Machine-learning estimates, not calculations

Si (Fd-3m), vanadium migration by the interstitial mechanism, diamond-cubic, charge +1 by ML-predicted DFT-r2SCAN -> migration barrier 1.19 eV
SnO (P4/nmm), As_O bound to a nearest-neighbour O vacancy [-1], tetragonal by ML-predicted r2SCAN -> hopping barrier for long-range diffusion 2.67 eV
Cu2O (Pn-3m), +4 state of Hf in interstitial configuration, cuprite by ML-r2SCAN -> kinetic barrier to long-range diffusion 1.1 eV
ZnS (F-43m), Br_S–V_S complex [-1], zinc-blende by ML-r2SCAN -> kinetic barrier to long-range diffusion 2.76 eV
bixbyite Sc2O3, interstitially diffusing B carrying total charge -1 by ML-predicted r2SCAN -> migration barrier 2.02 eV
TiO2 (P42/mnm), Ga_O with a neighbouring V_O [+1], rutile by ML-estimated r2SCAN -> rate-limiting migration barrier 2.05 eV
rhombohedral YOF, W in interstitial configuration in charge state 0 by ML-estimated HSE06 -> long-range migration barrier 1.84 eV
ZrO2 (P21/c), Ni migration by the vacancy mechanism, monoclinic, on Zr's site, paired with a vacancy of Zr, charge +2 by ML-estimated r2SCAN -> migration enthalpy 2.79 eV
GeO2, S interstitial in the -2 charge state, α-quartz by ML-estimated HSE06 -> hopping barrier for long-range diffusion 0.43 eV
wurtzite AlN, O_N-V_N pair in the 0 charge state by surrogate HSE06 -> migration barrier 5 eV
CdTe (F-43m), -1 state of N_Te bound to a nearest-neighbour Te vacancy, zinc-blende by surrogate r2SCAN -> hopping barrier for long-range diffusion 2.06 eV
SiC, Sr_C-V_C pair [+2], 3C by ML-HSE06 -> long-range migration barrier 4.68 eV
Y3Al5O12 (Ia-3d), Ga(i) [+3], garnet by estimated HSE06 -> migration barrier 0.94 eV
CaF2 (Fm-3m), Ba_int, q = +2, fluorite-type by ML-r2SCAN -> migration barrier 2.57 eV
Al2O3 (R-3c), Pd migration by the interstitial mechanism, corundum, charge +3 by ML-predicted r2SCAN -> migration barrier 3.17 eV
ZrSiO4 (I41/amd), Ni atom at an interstitial site with charge +3, zircon-type by ML-estimated r2SCAN -> migration barrier 0.57 eV
ZnO (P63mc), interstitial Cr atoms, q = 0, wurtzite by estimated r2SCAN -> migration barrier 1.02 eV
MoS2, H in interstitial configuration [-1], bulk 2H by ML-predicted r2SCAN -> energy barrier for diffusion (excluding formation) 0.72 eV
HfO2 (Pca21), -6 state of Be_Hf + V_Hf complex, polar orthorhombic by surrogate r2SCAN -> migration barrier 1.82 eV
SnO2 (P42/mnm), Mn(i)(+1), rutile by ML-r2SCAN -> migration barrier 0.47 eV
GaSb (F-43m), Cd hopping via vacancies, zinc-blende, on Ga's site, paired with a vacancy of Ga, charge -4 by ML-predicted HSE06 -> migration barrier 2.09 eV
WSe2 (P63/mmc), In interstitial in the +1 charge state, bulk 2H by ML-r2SCAN -> migration barrier 1.38 eV
ZnSe (F-43m), Br_int^-1, zinc-blende by ML-r2SCAN -> hopping barrier for long-range diffusion 0.84 eV
Ge, Ge-site Cr with an adjacent Ge vacancy with charge -1, diamond-cubic by ML-HSE06 -> rate-limiting migration barrier 1.03 eV